According to ML-r2SCAN+U shifted to the HSE06 gap, La2Zr3O8 (Cmc21) has a direct absorption coefficient at 589 nm of 16.9 per μm.

At the ML-r2SCAN shifted to the HSE06 gap level, Li6Si2O7 (P21) shows a direct absorption coefficient at 589 nm of 0.0 per μm.

According to ML-r2SCAN+U+rVV10 shifted to the HSE06 gap, Na3Li3CoI8 (R-3m) has a direct absorption coefficient at 589 nm of 0.0 per μm.

According to ML-r2SCAN shifted to the HSE06 gap, Mg2MoO5 (P21/c) has a direct absorption coefficient at 589 nm of 0.0 per μm.